Neural-network predictions for materials that may not exist.

Ba2CuMoO6 in Fm-3m, No. 225, (100) facet; ML-BEEF-vdW, on RPBE's structures; E_ads(H) from BEEF-vdW -0.77 eV
strontium pyroniobate (Sr2Nb2O7) in P2_1, No. 4; ML-r2SCAN and HSE06; low-frequency dielectric constant 46.4
stack with a mixed oxide of holmium (75%) and silicon (25%) between amorphous SiO2 and amorphous HfO2; ML-r²SCAN (remark: a learned potential made the glass; this method failed a lab check; the HfO2 is largely crystalline); Vth shift -0.280 V
a-Te0.5Sn0.43Ag0.07; ML-r2SCAN with HSE06's shift (remark: a learned potential made the glass; this method failed a lab check); predicted optical band gap (Tauc) 0.44 eV
Ga0.75In0.25As/Si0.28125Ge0.59375Sn0.125 heterojunction, coherently strained to (001)-oriented GaAs; ML-HSE06 + SOC (remark: this method failed a lab check); VBO (In0.25Ga0.75As relative to Si0.28125Ge0.59375Sn0.125) -0.46 eV
Ta2Ni3Ga in P6_3/mmc, No. 194; ML-r²SCAN; shear modulus G 104 GPa
SiAs4Se8 in F-43m, No. 216, As/Si site exchange, charge: 0; ML-r2SCAN+rVV10; formation energy of a close antisite pair 1.03 eV
barium hexaselenohypodiphosphate (Ba2P2Se6) in P2_1/c, No. 14, Sb substitutional on Se; ML-HSE06 (remark: further charges may be stable); ε(+1/0) − Ev 0.97 eV
MgSnSiO5 in C2/c, No. 15, interstitial Mg; ML-r2SCAN with HSE06 band edges (remark: further charges may be stable); ε(+1/0) − Ev 4.74 eV
interface between W(110) and SnO2(110); ML-r2SCAN+rVV10 (remark: this method failed a lab check); work of separation W_sep 2.58 J/m²
Nd(0001) [P6_3/mmc] contact on BaNiF6(11-20) [R-3m]; ML-r2SCAN+rVV10 with HSE06 band edges (remark: this method failed a lab check; 4f levels left out); electron injection barrier 0.45 eV
C(0001) [P6_3/mmc]/InVO4(010) [Cmcm] junction; ML-r2SCAN+rVV10 (remark: this method failed a lab check); work of separation W_sep 0.27 J/m²
Ba3Ho2Cu2PtO10 in C2/m, No. 12; ML-HSE06 (remark: 4f levels left out); predicted band gap Eg 3.48 eV
AlIn3Ga2H6F12 in Pn-3; ML-HSE06; electronic dielectric constant 2.65
RbNa4TlGaBiAs2 in P1, No. 1, (001) facet, from the bulk band edges; ML-r²SCAN; VBM depth below vacuum 2.63 eV
melilite-type Ca2MgGe2O7, N substitutional on O; ML-r2SCAN with HSE06 band edges (remark: further charges may be stable); ε(0/-1) − Ev 2.29 eV
rubidium orthosilicate (Rb4SiO4) in I-4, No. 82, F substitutional on O; an ML model of the study of a defect (r2SCAN, against HSE06's band edges) (remark: further charges may be stable); defect formation energy at mid-gap under the most favorable growth conditions 0.36 eV
ML MoTe2 on a Pd(100) electrode; ML-r2SCAN+rVV10; unrelaxed work of adhesion 1.71 J/m²
Ni3NbO6 in I4_1, No. 80, at 300 K; ML-r2SCAN+U; κL (isotopically pure) 5.6 W/(m·K)
NaP7 in I4_1/acd, No. 142; ML-r²SCAN; predicted band gap Eg 2.01 eV
SrMgAu2O5 in P2_1/c, No. 14, at 300 K; ML-r²SCAN; κL (isotopically pure) 5.0 W/(m·K)
Sc3HfIr8 in Pbcm; ML-r²SCAN; predicted band gap Eg 0.00 eV
Ba14Li3Al26Zn6 in I4/mmm; ML-r²SCAN; ΔEf -0.29 eV/atom
P10H8C3O2 in P2_1, No. 4; ML-r2SCAN+rVV10; average electron effective mass 3.1 mₑ
Mg3InCu2Se6 in Pm; ML-r²SCAN; unscreened plasma frequency 1.63 eV
ML α-In2Se3 (tetrahedral In down) on a Co(10-10) electrode; ML-r2SCAN+rVV10 with HSE06 band edges (remark: this method failed a lab check); electron injection barrier 0.20 eV
Tm2Ni12P7 in P-6, No. 174; ML-r²SCAN; unscreened plasma frequency 1.94 eV
Zr6P2N4O3 in Pbcn, No. 60; ML-r²SCAN; shear modulus G 83 GPa
a-Al0.52Si0.37Ta0.11Ox; ML-HSE06 (remark: a learned potential made the glass); predicted band gap Eg including band-tail states 5.23 eV
Cu3SnS4 in Pmm2, No. 25; ML-r2SCAN+rVV10; K0 82 GPa
BiB2O4F in Pbca, No. 61, at 300 K; ML-r²SCAN; κL (isotopically pure) 1.82 W/(m·K)
Zr3O(10-11) [R-3c]/In4Se3(010) [Pnnm] junction; ML-r2SCAN+rVV10 (remark: this method failed a lab check); work of separation W_sep 2.36 J/m²